formula & space group & functional & valence spin splitting [meV] \\
\hline
LiPaAgAsF₁₂ & C2/c & ML-r²SCAN with spin–orbit coupling & 0.0 \\
InSCl & P21/c & ML-r²SCAN with spin–orbit coupling & 0.0 \\